Provenance: each value below was estimated by a machine-learned model emulating the named method, and none was calculated or measured. Some random noise has been added.

Within the estimated HSE06 approximation, the incremental binding energy (separate cluster and interstitial minus the combined complex, all neutral) for Si (Fd-3m) containing an extra Mn atom between lattice sites attached to a vacant site bordered by two B in substitutional positions takes the value 3.36 eV.
Based on estimated r2SCAN, the minimum segregation energy (interface minus semiconductor interior, at the most favourable site) for substitutional Te placed at the amorphous Y0.8Sr0.2O1.4-on-Si(001) interface (remark: an idealized interface; a learned potential made the glass) is estimated at -0.91 eV.
Modelling a defect pair in monoclinic HfO2 with one Pd atom in place of a host Hf atom next to substitutional P on the O site with estimated HSE06, one finds that the binding energy (separated minus paired, all defects neutral) is 4.1 eV.
For a system consisting of one S atom in an interstitial position and Hf occupying one Ge site on neighbouring sites in SiGe (F-43m) (remark: all defects neutral), the estimated HSE06 defect-defect binding energy is about 2.2 eV.
Estimated r2SCAN+rVV10 | the interface between Cd(0001) and baddeleyite-type HfO2(001) containing Cl at a coverage of 1/3 ML (remark: this method failed a lab check: a work of adhesion's change between two substrates) | relaxed adhesion energy (work per area to split the interface, minimized over which surface keeps the impurity) | 0.7 J/m2
Note on the CoAl(110)/Mo-ended A15-type Mo3Si(001) interface with O at 0.17 monolayer coverage (remark: this method has passed no lab check, and failed one on pairs that react): work of separation with estimated r2SCAN+rVV10 is 3.0 J/m².
Within estimated r2SCAN, the best-site segregation energy for N occupying one Si site placed at the La-on-Si(110) interface (remark: an idealized interface) comes to about -3.5 eV.
Based on estimated r2SCAN, the work of separation for Cu(111) on B-ended aluminium diboride-type NbB2(0001) with H at 0.62 monolayer coverage between them (remark: not checked against measurements) is estimated at about 0.9 J/m².
The work of separation (relaxed, with the impurity staying on whichever surface gives the lower energy) for Co(0001) deposited over a sheet density of 7.9e14 F atoms per cm² on In2O3(01-12) (corundum structure) (remark: not checked against measurements), according to estimated r2SCAN, is 1.17 J/m2.
Based on estimated HSE06, the defect-pair binding energy for one Te atom in place of a host O atom paired with Ca substituting for In at nearest-neighbour distance in bixbyite In2O3 (remark: all defects neutral) is estimated at 1.4 eV.
For a system consisting of interstitial F located at the Si(001)/PdGa5 (relaxed from COD 1522867) boundary (remark: an idealized interface), the estimated r2SCAN interfacial segregation energy (energy at the preferred interface site, taking the semiconductor interior as zero) is -1.42 eV.
